InP (001)–EuSi2 interface by ML-r2SCAN with HSE06 band edges (remark: this method failed a lab check) -> electron barrier 0.2 eV
orthorhombic Mg6V5Zn3N14 (Fmmm) by ML-DFT-r2SCAN -> resistivity at 300 K 97 μΩ cm